Neural-network predictions for real and hypothetical materials (not calculations)

Cs4CdSb2I12 (I-42d)
functional: ML-r2SCAN and r2SCAN+rVV10
ε_s: 11.3

InAs/In0.5Al0.5As0.9375Sb0.0625 on GaSb(001)
functional: ML-HSE06 + spin-orbit coupling
remark: this method failed a lab check
electron barrier from InAs into In0.5Al0.5As0.9375Sb0.0625: 0.59 eV

orthorhombic Sc2GeO5 (Pnnm)
functional: ML-r2SCAN
high-frequency dielectric constant: 3.49

Y2NiGe6 (Cmmm), (111) surface
functional: an ML model of the study of adsorption in HSE06+D4 (starting from r2SCAN's structures)
adsorption energy E_ads of CO calculated using HSE06 with the D4 dispersion correction: -1.33 eV

orthorhombic ordered Cs1.5Rb0.5Th2As3 (Pmm2), V_As×, As-rich limit
functional: ML-r2SCAN
defect formation enthalpy ΔH_f: 3.68 eV

cubic Al3HfN4 (Pm-3m)
functional: ML-r2SCAN
remark: without LO-TO splitting
highest optical phonon frequency at Γ: 611 cm-1

trigonal CaPtTeO6 (P312)
functional: ML-HSE06
E_form: -1.43 eV per atom

amorphous Zn72Ga25Ge3 oxide
functional: ML-r2SCAN+rVV10
remark: a learned potential made the glass
formation energy E_f: -1.68 eV per atom

orthorhombic ordered MgSn0.5Ge0.5N2 (Pmn21), Pd_Ge
functional: ML-r2SCAN with HSE06 band edges
remark: further charges may be stable
trap level E_t − E_v (0/-1): 2.06 eV

orthorhombic Rb2CrO4 (rubidium chromate) (Pnma)
functional: ML-HSE06
high-frequency dielectric constant: 2.65

HfS2 monolayer contacted by ZrSiSe
functional: ML-r2SCAN+rVV10
work of separation without relaxation: 0.25 J/m²

rhombohedral LaCu3S3 (R-3), (10-14) surface, from the bulk band edges
functional: ML-HSE06
E_vac − E_VBM: 4.96 eV